Estimated by a model fitted to DFT

crystal  space group  case  functional  remark  result
bixbyite O$_{3}$Y$_{2}$  -  complex formed by interstitial Be and an Y-site vacancy  ML-HSE  shallow levels aren't counted  (-/3-) CTL above the VBM 5.61 eV
monoclinic HfO$_{2}$  -  B$_{\mathrm{i}}$ migration, +1 charge state  surrogate r²SCAN  -  migration barrier 1.34 eV
rutile GeO$_{2}$  No. 136  complex formed by interstitial vanadium and a S-on-O substitution  estimated HSE  shallow levels aren't counted  (3+/2+) CTL above the VBM 1.97 eV
h-BN  P63/mmc  P on N's site next to Si on B's site  estimated HSE  -  E$_{b}$ for (P$_{\mathrm{N}}$–Si$_{\mathrm{B}}$) (q = +1) from P$_{\mathrm{N}}$ (q = 0) + Si$_{\mathrm{B}}$ (q = +1) (positive if bound) 0.27 eV
ZrO2  P42/nmc  Ga migration by the vacancy mechanism, tetragonal, on O's site, paired with a vacancy of O, charge -1  ML-estimated HSE  -  migration barrier 2.84 eV
zinc-blende GaSb  -  C$_{\mathrm{i}}$ migration, -2 charge state  ML-r²SCAN  -  migration barrier 0.81 eV
zinc-blende GaAs  F-43m  Sc on Ga's site next to a vacancy of Ga  estimated HSE  shallow levels aren't counted  (-/2-) CTL below the CBM 0.87 eV
rhombohedral perovskite AlLaO$_{3}$  -  complex formed by an In-on-Al substitution and a F-on-O substitution  surrogate HSE  shallow levels aren't counted  (+/-) CTL below the CBM 0.05 eV
romarchite (OSn)  -  complex formed by a Ti-on-Sn substitution and a Sb-on-Sn substitution  surrogate HSE  -  E$_{b}$ for neutral defects (positive if bound) 0.01 eV
cubic CaF$_{2}$  -  complex formed by a Nb-on-Ca substitution and a N-on-F substitution  ML-estimated HSE  -  E$_{b}$ for (N$_{\mathrm{F}}$–Nb$_{\mathrm{Ca}}$) (q = +5) from N$_{\mathrm{F}}$ (q = +2) + Nb$_{\mathrm{Ca}}$ (q = +3) (positive if bound) -1.39 eV
cubic diamond (C)  -  complex formed by interstitial F and substitutional Y  ML-estimated HSE  shallow levels aren't counted  (-/2-) CTL above the VBM 4.3 eV
wurtzite GaN  No. 186  complex formed by a Ga-site vacancy and a Li-on-Ga substitution  ML-HSE  -  E$_{b}$ for neutral defects (positive if bound) 1.85 eV